Learned estimates of DFT results for materials that may not exist (not calculations).

compound, space group, case, theory, remark, result
scandium lithium oxide (ScLiO₃), "Pnma, No. 62", "(110) slab, from the bulk band edges", ML-r2SCAN, -, IP 5.9 eV
Ca8Si2GeBi4O24, P21, -, ML-r2SCAN+rVV10, -, electron effective mass m* 0.7 m_e
Pd₃₅Ag₅Cr₇USeS₇, "P1̄, No. 2", -, ML-HSE06, -, predicted band gap 0.0 eV
Na₆BP₃O₈, "Imm2, No. 44", -, ML-r2SCAN+rVV10, -, formation energy -2.1 eV per atom
gadolinium tin oxide (Gd₈Sn₄O₁₉), "P1̄, No. 2", -, ML-r2SCAN, -, compression modulus 138 GPa
Si₂₅.₃Mg₁₃O₅₈N₃.₇ glass, -, -, ML-HSE06, a learned potential made the glass, predicted bandgap energy with band tails included 4.9 eV
OsLiO₂F₂, "R3̄m, No. 166", -, ML-r2SCAN, -, formation energy -1.9 eV per atom
Hf₂PtPd intermetallic, "P4/mmm, No. 123", (104) slab, ML-RPBE, -, adsorption energy of atomic sulfur at the GGA-RPBE level -2.8 eV
bilayer CrAgSb2S6, -, -, ML-r2SCAN+rVV10, this method failed a lab check, work of separation 0.34 J/m²
In₃AsS₆, "C2/m, No. 12", -, ML-r2SCAN, -, formation energy -0.5 eV per atom
Hf-Al-Zr-O glass (cation ratio Hf:Al:Zr = 59:37:4), -, -, ML-r2SCAN+rVV10, a learned potential made the glass, modulus of elasticity 155 GPa
Ti₂CCl₂/monolayer SnSe₂ contact, -, -, ML-r2SCAN+rVV10, -, unrelaxed W_sep 0.2 J/m²
Sc₂Pd₅Au intermetallic, "Pbam, No. 55", (111) slab, ML-r2SCAN, -, E_surf 1.7 J/m²
TaReSe, Pm-3m, -, ML-r2SCAN+rVV10, -, shear modulus μ 65 GPa
Y₆TeO₁₂ (0001) surface, "R3̄, No. 148", -, ML-r2SCAN+rVV10, -, IP 6.3 eV
Ti3Al3GaC6O24, P-1, -, ML-evGW0, -, predicted band gap 6.0 eV